Rough figures, taken from calculations and perturbed at random

Task: estimate the approximate HSE06 hybrid DFT result for the Al$_{Hf}$-Y$_{Hf}$ associate in hafnium oxide in Pca2$_1$.
Answer: binding energy of the complex (Fermi energy at the conduction band edge, energy cost of separating the pair) 0.13 eV